Machine-learned estimates follow: all values approximate what the named method would give, and none is a calculation or measurement. Some random noise has been added.

For the neutral-pair binding energy of a complex of vanadium at an interstitial site and the Li-on-Si substitution at nearest-neighbour separation in Si, ML-HSE06 yields about 2.9 eV.
For a film of Al3Sc(111) on rutile-type IrO2(100) with F at 10.6 atoms per nm² at the interface (remark: this method has passed no lab check, and failed one on pairs that react), the impurity-modified work of separation expected from ML-r2SCAN+rVV10 is 5.23 J/m2.
[ML-r2SCAN+rVV10] The relaxed separation energy per unit area for an interface holding F at a dose of 1.4e15 cm^-2 between Au(111) and pseudobrookite-type Ta3N5(011) (remark: this method failed its lab check) is 1.6 J/m2.
The short answer is that the ML-r2SCAN bulk-to-interface transfer energy (dopant energy at the best interface site minus that in the semiconductor) for a single Ga atom replacing Si at the Si(001) face beneath a layer of Nb (bcc) (remark: an idealized interface) is -1.0 eV.
For reference, the ML-HSE06 stepwise interstitial binding energy for the defect in germanium made by adding one vanadium atom in an interstitial position to a vacancy decorated with three Zn on adjacent substitutional sites (remark: all defects neutral) is 2.3 eV.
The ML-HSE06 number for the binding energy (neutral pair relative to its separate neutral parts, positive if bound) of the first-neighbour pair formed by substitutional Fe on the Zr site and interstitial Pt in ZrSiO4 is 7.23 eV.
Result for Zr at an interstitial site at the Si(001) face beneath a layer of NbCo2Ga (remark: an idealized interface), ML-r2SCAN level, segregation energy (dopant energy at the best interface site minus that inside the semiconductor): -3.8 eV.
For Mo on the Si sublattice immediately neighbouring Zr at a site normally held by Si in Si, ML-HSE06 gives the pairing energy (isolated neutral defects minus neutral pair, positive if bound) as 2.1 eV.
